ML estimates for known or invented materials (not calculations).

ML-DFT (r2SCAN) run on Be1 Nb12 Zn3 (P-31m) finished: ε_2^inter(0.5 eV) = 129
ML-hybrid DFT (HSE06) run on Ca12Ni3P14 (C2/c) finished: refractive index (RI) = 3.12
ML-hybrid DFT (HSE06) run on Bi1 Fr2 I6 Na1 (Fm-3m) finished: estimated smallest direct gap including spin–orbit coupling (SOC) = 2.22 eV
ML-DFT (r2SCAN) run on Ba1 Ru6 Si4 (P-6m2) finished: root mean square (RMS) electron velocity on the Fermi surface = 3.08 ×10⁵ m/s